- CuPd (110)/S-terminated Ti2SC (0001) (211 MAX structure): ML-r²SCAN+rVV10 (remark: this method failed a lab check) work of adhesion (at most twice the metal's surface energy) 2.05 J/m²
- K(110) on Mg-ended KMgF3(001) (cubic perovskite structure): ML-r²SCAN+rVV10 (remark: this method failed a lab check) work of adhesion (at most twice the metal's surface energy) 0.230 J/m²
- NiAl (110)/WO3 (001) (monoclinic tungsten trioxide structure): ML-r²SCAN+rVV10 (remark: this method failed a lab check) work of adhesion (at most twice the metal's surface energy) 0.92 J/m²
- Al3Sc (111)/Hf-terminated SrHfO3 (010) (orthorhombic perovskite structure): ML-r²SCAN+rVV10 (remark: this method failed a lab check) work of adhesion (at most twice the metal's surface energy) 1.26 J/m²
- Al(001) on Bi2O3(−101) (bismite structure): ML-r²SCAN+rVV10 (remark: this method failed a lab check) work of adhesion (at most twice the metal's surface energy) 1.05 J/m²
- AgMg (110)/Al2O3 (01−12) (corundum structure): ML-r²SCAN+rVV10 (remark: this method failed a lab check) work of adhesion (at most twice the metal's surface energy) 1.26 J/m²
- Pd (001)/Ta-terminated Ta2N (10−11) (ε-Fe2N structure): ML-r²SCAN+rVV10 (remark: this method failed a lab check) work of adhesion (at most twice the metal's surface energy) 4.17 J/m²
- Sr (001)/SnO2 (110) (rutile structure): ML-r²SCAN+rVV10 (remark: this method failed a lab check) work of adhesion (at most twice the metal's surface energy) 0.96 J/m²
- CuAu (101)/LaPO4 (001) (monazite structure): ML-r²SCAN+rVV10 (remark: this method failed a lab check) work of adhesion (at most twice the metal's surface energy) 0.66 J/m²
- W (110)/TiSi (210) (FeB structure): ML-r²SCAN+rVV10 (remark: this method failed a lab check) work of adhesion (at most twice the metal's surface energy) 4.35 J/m²
- Sr (111)/ZrSiO4 (101) (zircon structure): ML-r²SCAN+rVV10 (remark: this method failed a lab check) work of adhesion (at most twice the metal's surface energy) 0.95 J/m²
- Na (110)/WB (112) (α-MoB structure): ML-r²SCAN+rVV10 (remark: this method failed a lab check) work of adhesion (at most twice the metal's surface energy) 0.53 J/m²
- Ru (0001)/Ta2Si (101) (CuAl2 structure): ML-r²SCAN+rVV10 (remark: this method failed a lab check) work of adhesion (at most twice the metal's surface energy) 5.2 J/m²
- Pb (001)/BeO (11−20) (wurtzite structure): ML-r²SCAN+rVV10 (remark: this method failed a lab check) work of adhesion (at most twice the metal's surface energy) 0.305 J/m²
- Ta (110)/Hf-terminated HfB2 (0001) (aluminium diboride structure): ML-r²SCAN+rVV10 (remark: this method failed a lab check) work of adhesion (at most twice the metal's surface energy) 4.88 J/m²
- Ag(001) on TaB(111) (CrB structure): ML-r²SCAN+rVV10 (remark: this method failed a lab check) work of adhesion (at most twice the metal's surface energy) 2.50 J/m²
- Ag (001)/ReO3 (110) (rhenium trioxide structure): ML-r²SCAN+rVV10 (remark: this method failed a lab check) work of adhesion (at most twice the metal's surface energy) 0.77 J/m²
- Ag (001)/WC-terminated W2C (110) (ζ-Fe2N structure): ML-r²SCAN+rVV10 (remark: this method failed a lab check) work of adhesion (at most twice the metal's surface energy) 2.46 J/m²
- La (001)/CaO (001) (rock salt structure): ML-r²SCAN+rVV10 (remark: this method failed a lab check) work of adhesion (at most twice the metal's surface energy) 0.86 J/m²
- Cu3Au (111)/BaO-terminated BaZrO3 (001) (cubic perovskite structure): ML-r²SCAN+rVV10 (remark: this method failed a lab check) work of adhesion (at most twice the metal's surface energy) 0.81 J/m²
- Sr (001)/SrF2 (111) (fluorite structure): ML-r²SCAN+rVV10 (remark: this method failed a lab check) work of adhesion (at most twice the metal's surface energy) 0.429 J/m²
- Cr (110)/NiSi2 (111) (fluorite structure): ML-r²SCAN+rVV10 (remark: this method failed a lab check) work of adhesion (at most twice the metal's surface energy) 3.48 J/m²
- Rh (001)/Pd2Si (10−11) (Fe2P structure): ML-r²SCAN+rVV10 (remark: this method failed a lab check) work of adhesion (at most twice the metal's surface energy) 3.78 J/m²
- TiAl (101)/BeO (10−10) (wurtzite structure): ML-r²SCAN+rVV10 (remark: this method failed a lab check) work of adhesion (at most twice the metal's surface energy) 0.83 J/m²